These calculated values have been blurred a little, so none is exact

Compound & Space group & System & Functional & Remark & Result \\
\hline
alpha-quartz SiO$_2$ & P3$_2$21 & As$_{\mathrm{Si}}$-As$_{\mathrm{Si}}$ & approximate HSE & the host may rearrange around As_Si–As_Si(-2) & association energy for Fermi level at the conduction band minimum (positive means attraction) 0.28 eV \\
wurtzite BeO & P63mc & interstitial H next to interstitial H & approximate HSE & - & association energy for (H$_{\mathrm{i}}$–H$_{\mathrm{i}}$)$^{••}$ from H$_{\mathrm{i}}^{•}$ + H$_{\mathrm{i}}^{•}$ (positive means attraction) -1.06 eV \\
AlAs & - & C$_{\mathrm{As}}$-V$_{\mathrm{As}}$ & approximate HSE & - & association energy for neutral pair from neutral constituents (positive means attraction) 2.25 eV \\
AlN & - & Li$_{\mathrm{Al}}$-O$_{\mathrm{N}}$ & approximate HSE & - & association energy for (Li$_{\mathrm{Al}}$–O$_{\mathrm{N}}$)′ from Li$_{\mathrm{Al}}$′′ + O$_{\mathrm{N}}^{•}$ (positive means attraction) 2.03 eV \\
rutile SnO2 & P42/mnm & N on O's site next to N on O's site & approximate HSE & - & association energy for Fermi level at the conduction band minimum (positive means attraction) -0.08 eV \\
α-Al2O3 & R-3c & Ca on Al's site next to La on Al's site & approximate HSE & - & association energy for neutral pair from neutral constituents (positive means attraction) 0.8 eV \\
MgO & - & Al$_{\mathrm{Mg}}$-Na$_{\mathrm{Mg}}$ & approximate HSE & - & association energy for (Al$_{\mathrm{Mg}}$–Na$_{\mathrm{Mg}}$)$^{×}$ from Al$_{\mathrm{Mg}}^{•}$ + Na$_{\mathrm{Mg}}$′ (positive means attraction) -0.01 eV \\
zinc-blende GaP & F-43m & N on P's site next to a vacancy of P & approximate HSE & N_P–v_P(-3) can rearrange into a lower defect; N_P–v_P can rearrange into a lower defect; v_P(-3) can rearrange into a lower defect; v_P can rearrange into a lower defect; a lower state of v_P(-3) may be missing & association energy for (N$_{\mathrm{P}}$–V$_{\mathrm{P}}$)′′′ from N$_{\mathrm{P}}^{×}$ + V$_{\mathrm{P}}$′′′ (positive means attraction) 0.33 eV \\
sinoite (Si$_2$N$_2$O) & - & B$_{\mathrm{Si}}$-C$_{\mathrm{N}}$ & approximate HSE & B_Si–C_N can rearrange into a lower defect & association energy for (B$_{\mathrm{Si}}$–C$_{\mathrm{N}}$)′ from B$_{\mathrm{Si}}$′ + C$_{\mathrm{N}}^{×}$ (positive means attraction) 0.5 eV \\
h-BN & P63/mmc & O on N's site next to a vacancy of B & approximate HSE & v_B can rearrange into a lower defect & association energy for Fermi level in the middle of the gap (positive means attraction) 3.67 eV \\
GaN & - & C$_{\mathrm{N}}$-F$_{\mathrm{N}}$ & approximate HSE & - & association energy for (C$_{\mathrm{N}}$–F$_{\mathrm{N}}$)′ from C$_{\mathrm{N}}$′ + F$_{\mathrm{N}}^{×}$ (positive means attraction) 0.21 eV \\
4H-SiC & P63mc & As on Si's site next to B on Si's site & approximate HSE & - & association energy for (As$_{\mathrm{Si}}$–B$_{\mathrm{Si}}$)$^{×}$ from As$_{\mathrm{Si}}^{•}$ + B$_{\mathrm{Si}}$′ (positive means attraction) 0.37 eV \\
m-ZrO$_2$ & - & Hf$_{\mathrm{Zr}}$-N$_{\mathrm{O}}$ & approximate HSE & - & association energy for (Hf$_{\mathrm{Zr}}$–N$_{\mathrm{O}}$)$^{••••}$ from Hf$_{\mathrm{Zr}}^{×}$ + N$_{\mathrm{O}}^{••••}$ (positive means attraction) -0.01 eV \\
monoclinic ordered Hf$_{0.5}$Zr$_{0.5}$O$_2$ & Pc & Al$_{\mathrm{Zr}}$-V$_{\mathrm{O}}$, alloy in an ordered configuration & approximate HSE & - & association energy for Fermi level in the middle of the gap (positive means attraction) 1.17 eV \\
beta-Si$_3$N$_4$ & - & Mg$_{\mathrm{Si}}$-O$_{\mathrm{i}}$ & approximate HSE & Mg_Si–O_i can rearrange into a lower defect & association energy for (Mg$_{\mathrm{Si}}$–O$_{\mathrm{i}}$)′′ from Mg$_{\mathrm{Si}}$′′ + O$_{\mathrm{i}}^{×}$ (positive means attraction) 1 eV \\
monoclinic HfO$_2$ & P2$_1$/c & S$_{\mathrm{O}}$-Cu$_{\mathrm{i}}$ & approximate HSE & S_O–Cu_i(+7) may not be converged; the host may rearrange around S_O–Cu_i(+7); a level of S_O–Cu_i may be missing & association energy for (S$_{\mathrm{O}}$–Cu$_{\mathrm{i}}$)$^{•••••••}$ from S$_{\mathrm{O}}^{••••}$ + Cu$_{\mathrm{i}}^{•••}$ (positive means attraction) -1.52 eV \\
CuAu-I ordered In$_{0.5}$Ga$_{0.5}$As & P-4m2 & C$_{\mathrm{As}}$-Zn$_{\mathrm{Ga}}$, alloy in an ordered configuration & approximate HSE & - & association energy for neutral pair from neutral constituents (positive means attraction) -0.39 eV \\
tetragonal SrTiO$_3$ & - & Na$_{\mathrm{Sr}}$-Sc$_{\mathrm{Ti}}$ & approximate HSE & sensitive to the host's soft mode; the perfect host can distort, which the reference lacks; the host may rearrange around Na_Sr–Sc_Ti(0) & association energy for (Na$_{\mathrm{Sr}}$–Sc$_{\mathrm{Ti}}$)$^{×}$ from Na$_{\mathrm{Sr}}$′ + Sc$_{\mathrm{Ti}}$′ + 2 h⁺ (positive means attraction) 1.15 eV \\
rutile TiO$_2$ & P4$_2$/mnm & F$_{\mathrm{O}}$-Mg$_{\mathrm{Ti}}$ & approximate HSE & sensitive to the host's soft mode & association energy for neutral pair from neutral constituents (positive means attraction) 2.84 eV \\
GaAs & - & C$_{\mathrm{As}}$-Mg$_{\mathrm{Ga}}$ & approximate HSE & - & association energy for neutral pair from neutral constituents (positive means attraction) -0.45 eV \\
zinc-blende Si$_{0.5}$Ge$_{0.5}$ & - & P$_{\mathrm{Ge}}$-P$_{\mathrm{Ge}}$, alloy in an ordered configuration & approximate HSE & P_Ge–P_Ge can rearrange into a lower defect & association energy for Fermi level at the valence band maximum (positive means attraction) -0.54 eV \\
zircon-type HfSiO$_4$ & - & B$_{\mathrm{Si}}$-Ti$_{\mathrm{Hf}}$ & approximate HSE & the host may rearrange around B_Si–Ti_Hf(+2) & association energy for Fermi level at the valence band maximum (positive means attraction) 0.35 eV \\
InP & - & N$_{\mathrm{P}}$-Si$_{\mathrm{In}}$ & approximate HSE & - & association energy for (N$_{\mathrm{P}}$–Si$_{\mathrm{In}}$)$^{•}$ from N$_{\mathrm{P}}^{×}$ + Si$_{\mathrm{In}}^{•}$ (positive means attraction) -0.1 eV \\
molybdenite (MoS$_2$) & P6$_3$/mmc & O$_{\mathrm{S}}$-V$_{\mathrm{S}}$ & approximate HSE & - & association energy for (O$_{\mathrm{S}}$–V$_{\mathrm{S}}$)′ from O$_{\mathrm{S}}^{×}$ + V$_{\mathrm{S}}$′ (positive means attraction) 0.28 eV \\
α-SnO & P4/nmm & F on O's site next to In on Sn's site & approximate HSE & - & association energy for (F$_{\mathrm{O}}$–In$_{\mathrm{Sn}}$)$^{×}$ from F$_{\mathrm{O}}^{•}$ + In$_{\mathrm{Sn}}$′ (positive means attraction) 0.06 eV \\
hexagonal La$_2$O$_3$ & - & Si$_{\mathrm{La}}$-O$_{\mathrm{i}}$ & approximate HSE & - & association energy for (Si$_{\mathrm{La}}$–O$_{\mathrm{i}}$)′ from Si$_{\mathrm{La}}^{•}$ + O$_{\mathrm{i}}$′′ (positive means attraction) 1.05 eV \\
cuprite (Cu$_2$O) & - & V$_{\mathrm{Cu}}$-V$_{\mathrm{Cu}}$ & approximate HSE & the host may rearrange around v_Cu(0) & association energy for neutral pair from neutral constituents (positive means attraction) 0.47 eV \\
beta-Ga$_2$O$_3$ & - & N$_{\mathrm{O}}$-Zr$_{\mathrm{Ga}}$ & approximate HSE & N_O–Zr_Ga(+5) may not be converged; the host may rearrange around N_O–Zr_Ga(+5) & association energy for (N$_{\mathrm{O}}$–Zr$_{\mathrm{Ga}}$)$^{•••••}$ from N$_{\mathrm{O}}^{••••}$ + Zr$_{\mathrm{Ga}}^{•}$ (positive means attraction) -2.24 eV \\
2H-WSe$_2$ & - & P$_{\mathrm{Se}}$-Ta$_{\mathrm{W}}$ & approximate HSE & - & association energy for (P$_{\mathrm{Se}}$–Ta$_{\mathrm{W}}$)$^{×}$ from P$_{\mathrm{Se}}^{×}$ + Ta$_{\mathrm{W}}$′ + h⁺ (positive means attraction) 0.69 eV \\
rutile GeO2 & P42/mnm & Si on Ge's site next to interstitial H & approximate HSE & - & association energy for Fermi level at the conduction band minimum (positive means attraction) -0.05 eV \\
CdTe & - & Br$_{\mathrm{Te}}$-V$_{\mathrm{Cd}}$ & approximate HSE & - & association energy for (Br$_{\mathrm{Te}}$–V$_{\mathrm{Cd}}$)′ from Br$_{\mathrm{Te}}^{•}$ + V$_{\mathrm{Cd}}$′′ (positive means attraction) 1.16 eV \\
zinc-blende ZnS & F-43m & Ag$_{\mathrm{Zn}}$-H$_{\mathrm{i}}$ & approximate HSE & - & association energy for Fermi level at the conduction band minimum (positive means attraction) -0.72 eV \\